# Output of a DFT surrogate for real and hypothetical materials (not simulated directly)

ML-r2SCAN+rVV10 gives IrSnSr₄ intermetallic (space group Pmn2₁, orthorhombic) a density of 5.24 g/cm³.